Estimated by a model fitted to DFT

1. 3C-SiC, Co interstitial beside Be in place of one Si atom: surrogate HSE06 binding energy for all-neutral constituents 4.25 eV